Y₃Mg₃Rh₂Ir(10-10) surface (space group P-62m) / ML-r2SCAN meta-GGA / specific surface energy: 1.22 J/m^2
Th₃Ge₂(110) surface (space group P4/mbm) / ML-r2SCAN meta-GGA / specific surface energy: 1.44 J/m^2
GdTi₅Sn₄(001) surface (space group Pmmm) / ML-r2SCAN meta-GGA / specific surface energy: 1.09 J/m^2
BaAcMnS₄(001) surface (space group Cmcm) / ML-r2SCAN meta-GGA / specific surface energy: 0.54 J/m^2
As₂TeSe₆(20-1) surface (space group C2/m) / ML-r2SCAN meta-GGA / specific surface energy: 0.10 J/m^2
AlTlGe₂Te₄(210) surface (space group P2₁/c) / ML-r2SCAN+rVV10 / specific surface energy: 0.28 J/m^2
Mg₂Zr₃Ti₃N₅(101) surface (space group P4/mmm) / ML-r2SCAN meta-GGA / specific surface energy: 1.74 J/m^2
Zn₄NiSe₅(112) surface (space group P1) / ML-r2SCAN meta-GGA / specific surface energy: 0.44 J/m^2
YAlB₄(001) surface (space group Cmmm) / ML-r2SCAN meta-GGA / specific surface energy: 2.09 J/m^2
NiZn (space group P4/mmm), (110) surface / ML-r2SCAN meta-GGA / specific surface energy: 1.85 J/m^2
InGa3Al (space group C2/m), (601) surface / ML-r2SCAN meta-GGA / specific surface energy: 0.53 J/m^2
PbGaSbO₄(100) surface (space group P2₁/c) / ML-r2SCAN meta-GGA / specific surface energy: 0.23 J/m^2
TaB3P8Pd4 (space group Cm), (31-3) surface / ML-r2SCAN meta-GGA / specific surface energy: 1.06 J/m^2
ordered Sn₀.₈₇₅Ge₀.₁₂₅O₂(001) surface (space group I-4m2) / ML-r2SCAN+rVV10 / specific surface energy: 1.48 J/m^2
Ag₄₂GeSb₄As₆(10-2) surface (space group Pm) / ML-r2SCAN meta-GGA / specific surface energy: 0.68 J/m^2
TiWS₄(011) surface (space group P2₁/c) / ML-r2SCAN+rVV10 / specific surface energy: 0.40 J/m^2
vaterite-type ErBO₃(110) surface (space group C2/c) / ML-r2SCAN meta-GGA / specific surface energy: 1.10 J/m^2
FeRh₆Ir(100) surface (space group Fm-3m) / ML-r2SCAN meta-GGA / specific surface energy: 2.67 J/m^2
Zr₅Fe₂₁SiGe₅B₁₂(001) surface (space group P1) / ML-r2SCAN meta-GGA / specific surface energy: 2.12 J/m^2
Sc₂SBSe(10-14) surface (space group P6₃/mmc) / ML-r2SCAN meta-GGA / specific surface energy: 1.04 J/m^2
Mo₂FeGaN(121) surface (space group I-4) / ML-r2SCAN meta-GGA / specific surface energy: 1.87 J/m^2
Mg3In (space group Pm-3m), (110) surface / ML-r2SCAN meta-GGA / specific surface energy: 0.70 J/m^2
Ti₂N(010) surface (space group Pnnm) / ML-r2SCAN meta-GGA / specific surface energy: 2.76 J/m^2
SrCoP(211) surface (space group P2₁3) / ML-r2SCAN meta-GGA / specific surface energy: 1.10 J/m^2